At the ML-r2SCAN+rVV10 with HSE06 band edges level, ML MoTe2 supported on Ag (100) (remark: this method failed a lab check) shows a Schottky barrier Φ_n of 0.47 eV.
At the ML-r2SCAN+rVV10 with HSE06 band edges level, ML α-In2Se3 (octahedral In down) supported on Au (110) (remark: this method failed a lab check) shows a Schottky barrier Φ_n of -0.49 eV.
According to ML-r2SCAN+rVV10 with HSE06 band edges, ML PtS2 supported on CoSi2 (111) (remark: this method failed a lab check) has a Schottky barrier Φ_n of 1.02 eV.
According to ML-r2SCAN+rVV10 with HSE06 band edges, ML GaTe supported on TaC (100) (remark: this method failed a lab check) has a Schottky barrier Φ_n of 0.29 eV.
According to ML-r2SCAN+rVV10 with HSE06 band edges, ML BiOCl supported on VN (100) (remark: this method failed a lab check) has a Schottky barrier Φ_n of -0.39 eV.
According to ML-r2SCAN+rVV10 with HSE06 band edges, ML BiOCl supported on Y (0001) (remark: this method failed a lab check) has a Schottky barrier Φ_n of 0.33 eV.
At the ML-r2SCAN+rVV10 with HSE06 band edges level, monolayer ZrS2 on Zr(0001) (remark: this method failed a lab check) shows a Schottky barrier Φ_n of 0.56 eV.
According to ML-r2SCAN+rVV10 with HSE06 band edges, monolayer BiOI on Cu3Au(111) (remark: this method failed a lab check) has a Schottky barrier Φ_n of -0.45 eV.
According to ML-r2SCAN+rVV10 with HSE06 band edges, monolayer arsenene on Pb(110) (remark: this method failed a lab check) has a Schottky barrier Φ_n of 0.57 eV.
At the ML-r2SCAN+rVV10 with HSE06 band edges level, ML SnO supported on Pd (111) (remark: this method failed a lab check) shows a Schottky barrier Φ_n of 1.89 eV.
According to ML-r2SCAN+rVV10 with HSE06 band edges, ML BiOBr supported on Tl (10-10) (remark: this method failed a lab check) has a Schottky barrier Φ_n of -0.48 eV.
According to ML-r2SCAN+rVV10 with HSE06 band edges, ML α-In2Se3 (octahedral In down) supported on Pb (111) (remark: this method failed a lab check) has a Schottky barrier Φ_n of -0.53 eV.
According to ML-r2SCAN+rVV10 with HSE06 band edges, monolayer SnSe2 on Al(111) (remark: this method failed a lab check) has a Schottky barrier Φ_n of 0.43 eV.
According to ML-r2SCAN+rVV10 with HSE06 band edges, ML GaSe supported on NiAl (110) (remark: this method failed a lab check) has a Schottky barrier Φ_n of 1.03 eV.
At the ML-r2SCAN+rVV10 with HSE06 band edges level, monolayer SnSe2 on MoSi2(110) (remark: this method failed a lab check) shows a Schottky barrier Φ_n of 0.10 eV.
According to ML-r2SCAN+rVV10 with HSE06 band edges, ML InSe supported on Ru (0001) (remark: this method failed a lab check) has a Schottky barrier Φ_n of 0.46 eV.
According to ML-r2SCAN+rVV10 with HSE06 band edges, monolayer MoSi2N4 on Cu(110) (remark: this method failed a lab check) has a Schottky barrier Φ_n of 0.00 eV.
At the ML-r2SCAN+rVV10 with HSE06 band edges level, ML MoTe2 supported on Pt3Sn (111) (remark: this method failed a lab check) shows a Schottky barrier Φ_n of 0.67 eV.
At the ML-r2SCAN+rVV10 with HSE06 band edges level, ML BiOBr supported on Ta (110) (remark: this method failed a lab check) shows a Schottky barrier Φ_n of -0.63 eV.
At the ML-r2SCAN+rVV10 with HSE06 band edges level, ML MoS2 supported on Ni (100) (remark: this method failed a lab check) shows a Schottky barrier Φ_n of 0.82 eV.
At the ML-r2SCAN+rVV10 with HSE06 band edges level, ML WSe2 supported on Ag (100) (remark: this method failed a lab check) shows a Schottky barrier Φ_n of 0.59 eV.
According to ML-r2SCAN+rVV10 with HSE06 band edges, ML MoSe2 supported on Td-WTe2 (remark: this method failed a lab check) has a Schottky barrier Φ_n of 0.84 eV.
According to ML-r2SCAN+rVV10 with HSE06 band edges, ML GaTe supported on Ru (11-20) (remark: this method failed a lab check) has a Schottky barrier Φ_n of 0.88 eV.
According to ML-r2SCAN+rVV10 with HSE06 band edges, ML ZrS2 supported on TaS2 (remark: this method failed a lab check) has a Schottky barrier Φ_n of 1.03 eV.
According to ML-r2SCAN+rVV10 with HSE06 band edges, monolayer GaSe on TiN(100) (remark: this method failed a lab check) has a Schottky barrier Φ_n of 0.26 eV.
According to ML-r2SCAN+rVV10 with HSE06 band edges, monolayer MoS2 on ZrTe2 (remark: this method failed a lab check) has a Schottky barrier Φ_n of 0.82 eV.
According to ML-r2SCAN+rVV10 with HSE06 band edges, ML BiOBr supported on Ta2Se (remark: this method failed a lab check) has a Schottky barrier Φ_n of -0.41 eV.
According to ML-r2SCAN+rVV10 with HSE06 band edges, ML ZrS3 supported on Ag (100) (remark: this method failed a lab check) has a Schottky barrier Φ_n of 0.09 eV.
At the ML-r2SCAN+rVV10 with HSE06 band edges level, ML SnS2 supported on Nb (100) (remark: this method failed a lab check) shows a Schottky barrier Φ_n of 0.66 eV.
At the ML-r2SCAN+rVV10 with HSE06 band edges level, ML GaTe supported on Ag (110) (remark: this method failed a lab check) shows a Schottky barrier Φ_n of 0.39 eV.
According to ML-r2SCAN+rVV10 with HSE06 band edges, ML Sb2Te3 supported on NbC (100) (remark: this method failed a lab check) has a Schottky barrier Φ_n of -0.37 eV.
According to ML-r2SCAN+rVV10 with HSE06 band edges, ML WSi2N4 supported on WSi2 (110) (remark: this method failed a lab check) has a Schottky barrier Φ_n of 0.98 eV.